the AlGaN₂(101̄0)–PtSn₄ interface was studied in ML-r²SCAN with HSE06 band edges (remark: this method failed a lab check), where its n-type Schottky barrier equals 1.94 eV. R3̄m RbLaO₂(0001) covered by Fm3̄m SrTe(100) was studied in ML-r²SCAN+rVV10 with HSE06 band edges, where its hole barrier from SrTe into RbLaO₂ equals -1.57 eV. Within ML-r²SCAN with hybrid band edges, a film of a-AlGaO₃ on Si (remark: a learned potential made the glass; this method failed a lab check) is found to have an electron barrier from Si into AlGaO₃ of 0.25 eV. Within ML-r²SCAN, ZnBaB₂O₅ in C2, monoclinic is found to have an electron band mass of 0.53 m0.